To the reader: each result here is what a machine-learned model estimates the named functional would give, not a calculation or measurement. Some random noise has been added.

When the nearest-neighbour configuration of a single Mn interstitial and an interstitial Nb atom in SiGe (remark: all defects neutral) is treated with ML-predicted HSE06, the defect-defect binding energy is 1.5 eV.
The table lists the ML-predicted HSE06 pairing energy (isolated neutral defects minus neutral pair, positive if bound) for Pd at a site normally held by Si in the first coordination shell of one Pd atom in an interstitial position in Si as about 1.57 eV.
Going by ML-predicted HSE06, the binding energy (energy released when two neutral defects form a neutral pair) for one Re atom in place of a host Si atom adjacent to substitutional Li on the Ge site in SiGe (F-43m) should be about 2.6 eV.
ML-predicted HSE06 | interstitial Pd next to Pd at an interstitial site in SiGe, ordered as zinc blende (the real alloy is random) | neutral complex binding energy | 1.1 eV
In the case of interstitial Hf immediately neighbouring Ru occupying one Ge site in SiGe, ordered as zinc blende (the real alloy is random), the neutral-state binding energy from ML-predicted HSE06 is about 2.06 eV.
The ML-predicted HSE06 value of the pairwise binding energy for the O interstitial with the Be-on-Si substitution as its nearest neighbour in silicon (remark: all defects neutral) is 1.36 eV.
ML-predicted HSE06 predicts the binding energy for SiGe, ordered as zinc blende (the real alloy is random) with the N_Si substitutional defect sitting right next to W at an interstitial site (remark: all defects neutral) to be about 2.2 eV.
Estimated binding energy (cost of moving the two defects far apart, all species neutral) for Si containing Nb at a site normally held by Si and Ru on a host lattice site as nearest neighbours (ML-predicted HSE06): 2.33 eV.
For the neutral-pair binding energy for Al at a site normally held by Ge as a nearest neighbour of a vacancy left by a missing Ge atom in SiGe, ordered as zinc blende (the real alloy is random), the ML-predicted HSE06 value is 1.5 eV.
As for the 1NN complex of a single Co atom replacing Ge with Al occupying one Ge site in SiGe, ordered as zinc blende (the real alloy is random), the association energy (energy released on pairing, with all species neutral) with ML-predicted HSE06 comes out at 0.6 eV.
Q: What is the ML-predicted HSE06 interstitial-to-cluster binding energy for an interstitial Co atom added to the Ga4V complex in germanium (remark: all defects neutral)? A: 2.73 eV.
ML-predicted HSE06 predicts the capture energy (drop in energy on adding one neutral interstitial to the neutral cluster) for interstitial W added to a single SV defect in germanium to be 3.0 eV.
System: the nearest-neighbour pair of substitutional Mg on the Si site and H substituting for Si in SiGe, ordered as zinc blende (the real alloy is random); functional: ML-predicted HSE06; pair binding energy (energy of the isolated neutral defects minus that of the neutral pair): 1.3 eV.
